Machine-learning estimates for real and hypothetical materials (not first-principles results):

- Bi7O12 (bismuth oxide) (space group R-3): ML-r²SCAN Drude plasma energy ħΩ_p 1.1 eV
- junction between Al0.25Ga0.75Sb and indium arsenide, pseudomorphic on AlP0.0625Sb0.9375(001): ML-HSE06 + spin-orbit coupling (remark: this method failed a lab check) valence band offset ΔEv (positive if lower in InAs) 0.5 eV
- RaRuF6 (radium ruthenium fluoride) (space group R-3m): ML-HSE high-frequency dielectric constant 2.5
- junction between In0.1875Ga0.8125As0.75P0.25 and In0.1875Al0.5625Ga0.25As, pseudomorphic on Si0.9375Ge0.0625(110): ML-HSE06 + spin-orbit coupling (remark: this method failed a lab check) valence band offset ΔEv (positive if lower in In0.1875Al0.5625Ga0.25As) 0.2 eV
- RbSmP4O12 (space group C2/c): ML-r²SCAN high-frequency dielectric constant 2.6
- a-Nb49As27S24: ML-r2SCAN+rVV10 (remark: a learned potential made the glass) Young's modulus (Y) 109 GPa
- Ag3Cl8 (silver chloride) (space group P21/c): ML-r2SCAN+U+rVV10 formation energy per atom -0.5 eV atom⁻¹
- amorphous 85.7SiO2–10.9Y2O3–3.4Sc2O3 (mol%): ML-r²SCAN (remark: a learned potential made the glass) energy of formation (E_form) -3.1 eV atom⁻¹
- Pb4Mo3SiO12 (space group Cm): ML-r²SCAN (remark: without LO-TO splitting) highest phonon wavenumber at q = 0 (without LO–TO splitting) 890 cm^-1
- CoIrSe6 (cobalt iridium selenide) (space group P-1): ML-r²SCAN predicted Eg 0.0 eV
- Y2ZrTiSn2Sb3 (space group I4/mmm): ML-r²SCAN Drude plasma energy ħΩ_p 3.2 eV
- Si2Pd3Be3 (space group P4/mmm): ML-r²SCAN bulk modulus B 163 GPa
- tantalum hemicarbide (01-11) contact to c-BN (110): ML-r2SCAN+rVV10 with HSE06 band edges (remark: this method failed a lab check) Schottky barrier Φn 3.0 eV
- HfZr5C6 (hafnium zirconium carbide) (space group C2/m): ML-revTPSS formation energy per atom -0.9 eV atom⁻¹
- Se14H14O2 (space group P-1): ML-r2SCAN+rVV10 predicted Eg 1.3 eV
- amorphous Ge57O43: an ML model of a learned potential density (d) 4.2 g/cm3
- TlB3O5 (thallium triborate) (space group C2/c): ML-DD-r2SCANH with spin-orbit coupling predicted Eg 6.2 eV
- amorphous Sb37Ba17Se46: ML-r2SCAN with HSE06's shift (remark: a learned potential made the glass; this method failed a lab check) predicted Tauc gap 1.4 eV
- intermetallic Mn2YZr4 (space group Imma): ML-HSE predicted Eg 0.0 eV
- aluminum (111)/ML α-In2Se3 (tetrahedral indium down) junction: ML-r2SCAN+rVV10 with HSE06 band edges (remark: this method failed a lab check) Schottky barrier Φn 0.2 eV
- junction between In0.8125Ga0.1875As0.3125P0.6875 and In0.5625Ga0.4375As, pseudomorphic on GaAs(001): ML-HSE06 + spin-orbit coupling (remark: this method failed a lab check) valence band offset ΔEv (positive if lower in In0.5625Ga0.4375As) -0.3 eV
- silver indium telluride (001)/cubic cadmium selenide (111)A stack: ML-r2SCAN+rVV10 with HSE06 band edges valence band offset ΔEv (positive if lower in CdSe) 1.0 eV
- LaZrZnNO3 (space group Cc): ML-r²SCAN (remark: without LO-TO splitting) highest phonon wavenumber at q = 0 (without LO–TO splitting) 734 cm^-1
- Ce3N4 (cerium nitride) (space group C2/c): ML-r²SCAN formation energy per atom -1.6 eV atom⁻¹
- BeZn2P6 (beryllium zinc phosphide) (space group Pna21): ML-HSE high-frequency dielectric constant 9
- CuAuVO5 (copper gold vanadium oxide) (space group Cmme): ML-r2SCAN+U (remark: without LO-TO splitting) highest phonon wavenumber at q = 0 (without LO–TO splitting) 926 cm^-1
- junction between In0.4375Al0.5625As and In0.5625Al0.4375P, pseudomorphic on AlAs(001): ML-HSE06 + spin-orbit coupling (remark: this method failed a lab check) valence band offset ΔEv (positive if lower in In0.5625Al0.4375P) 0.5 eV
- LaSbSe2Cl2 (space group P21/c): ML-r2SCAN+rVV10 hole effective mass 1.4 m_e
- P63/mmc AuSn(10-10) on Pbcn BiVO4(010): ML-r2SCAN+rVV10 with HSE06 band edges (remark: this method failed a lab check) Schottky barrier Φn 0.3 eV
- amorphous Ta66Ti17Hf17 oxide: ML-r²SCAN (remark: a learned potential made the glass) static relative permittivity εr 20
- a-As51Se33Te16: ML-r2SCAN with HSE06's shift (remark: a learned potential made the glass; this method failed a lab check) predicted Tauc gap 1.1 eV
- GeRuO4 (space group Pmn21), neutral O vacancy, O-rich: ML-r²SCAN E_form 3.7 eV